| crystal | space group | system | theory | remark | result |
|---|---|---|---|---|---|
| Ba3PdGa2(22-1) surface | C2/c, No. 15 | - | ML-DFT-r2SCAN | - | surface formation energy 0.49 J/m2 |
| Na5Tc2F19 | P-1 | - | ML-DFT-r2SCAN | - | bulk modulus K 22.4 GPa |
| Fm-3m Ar(100) on Fd-3m CoAl2O4(111) | - | - | ML-r²SCAN+rVV10 | this method failed a lab check | work of separation W_sep 0.14 J/m2 |
| Zr9Sc3Zn12Te4Rh2(115) surface | Amm2, No. 38 | - | ML-DFT-r2SCAN | - | work function 3.85 eV |
| ML GaTe on a VN (100) electrode | - | - | ML-r²SCAN+rVV10 with HSE06 band edges | this method failed a lab check | Schottky barrier Φ_n 0.41 eV |
| CuB11S12O54 | C2/m, No. 12 | - | ML-r²SCAN+rVV10 | - | average electron effective mass 21.2 mₑ |
| In0.375Al0.625As0.875P0.125/Zn0.875Mg0.125Se on GaAs(001) | - | - | ML-HSE06 + SOC | this method failed a lab check | CBO (Zn0.875Mg0.125Se relative to In0.375Al0.625As0.875P0.125) -0.21 eV |
| LaC18N19O22(0001) surface | P-6c2, No. 188 | from the bulk band edges | ML-DFT-HSE06 | - | ionisation energy 7.50 eV |